According to an ML model of the study of adsorption in HSE06+D4 (starting from r2SCAN's structures), the (013) surface plane of barium iridium trioxide (Fddd) has an adsorption energy E_ads of CO calculated using HSE06 with the D4 dispersion correction of -2.4 eV.
At the ML-r2SCAN+rVV10 level, BiSbOS2 (P4/nmm) shows an estimated electronic band gap of 0.3 eV.
At the ML-r2SCAN+rVV10 level, the (001) surface of IrNb3Se8 (C2/c) shows a vacuum work function of 5.4 eV.
At the ML-r2SCAN+rVV10 level, the (11-20) surface of Er4In2O (R-3) shows a vacuum work function of 3.1 eV.
According to ML-r2SCAN+rVV10, GeTeSe (P21/c) has a B_0 of 16 GPa.
According to ML-r2SCAN with HSE06's shift, non-crystalline yttrium lutetium oxynitride (Y0.61Lu0.39O1.054N0.297) (remark: a learned potential made the glass; this method failed a lab check) has an estimated Tauc gap energy E_T of 3.4 eV.
According to ML-r2SCAN+rVV10, Bi2Mg4O9 (Amm2) has an effective mass of holes of 4 m0.
According to ML-r2SCAN with HSE06 band edges, YPt3 on top of 4H-SiC(000-1) (remark: this method failed a lab check) has an n-type Schottky barrier of 1.2 eV.
At the ML-r2SCAN+rVV10 level, molybdenum diselenide monolayer contacted by Ti3C2Cl2 shows a work per unit area to rigidly separate the interface of 0.3 J m⁻².
At the ML-DFT (r2SCAN) level, Cs3Rb3Al2H12 (P-1) shows an estimated electronic band gap of 3.6 eV.
At the ML-DFT (r2SCAN) level, non-crystalline scandium boron oxynitride (Sc0.76B0.24O0.571N0.619) (remark: a learned potential made the glass) shows an ε_s of 20.
At the ML-DFT (r2SCAN) level, Sb4P3O16Se (Cm) (remark: without LO-TO splitting) shows a highest Γ-point phonon frequency of 1137 cm^-1.
At the ML-HSEsol level, Tc2GaAlGeSi (P4mm) shows an estimated electronic band gap of 0.9 eV.
At the ML-RPBE level, the (111) surface plane of LiY2AlO (P4/mmm) shows an energy of hydrogen adsorption with the revised Perdew–Burke–Ernzerhof (RPBE) functional of -0.8 eV.
At the ML-r2SCAN with HSE06's shift level, non-crystalline La0.61Zr0.3Si0.09O1.7 (remark: a learned potential made the glass; this method failed a lab check) shows an estimated Tauc gap energy E_T of 5.3 eV.
At the ML-r2SCAN with HSE06 band edges level, the K_Ba defect in Ba2Ca3O5 (P21/m) (at the defect's most favorable μ limit) (remark: further charges may be stable) shows a ΔH_f (E_F = E_VBM + E_g/2) of -0.9 eV.
According to ML-r2SCAN+rVV10, Ca2N (Fm-3m) has a ΔH_f of -0.8 eV per atom.
At the ML-DFT (r2SCAN) level, amorphous Co82P14Al4 (remark: a learned potential made the glass) shows a gravimetric density of 8.1 g/cc.
At the ML-r2SCAN with HSE06 band edges level, the Ga_i defect in Ho3GaO6 (R-3) (remark: further charges may be stable; 4f levels left out) shows a trap level E_t − E_v (+/0) of 4.8 eV.
According to ML-DFT (r2SCAN), non-crystalline tungsten zirconium boron oxynitride (W0.68Zr0.17B0.15O1.831N0.516) (remark: a learned potential made the glass) has an ε_s of 14.
At the ML-RPBE level, the (110) surface of Mg3MoO4 (P-42m) shows an energy of hydrogen adsorption with the revised Perdew–Burke–Ernzerhof (RPBE) functional of -0.4 eV.
According to ML-r2SCAN+rVV10, Nb3Bi2S2 (C2/m) has a ΔH_f of -0.7 eV per atom.
At the ML-r2SCAN+rVV10 level, SiAs2Se5 (P-1) shows an estimated electronic band gap of 1.5 eV.
According to an ML model of a learned potential, amorphous Ge17Si9Ga4Te70 has a specific mass of 5.0 g/cc.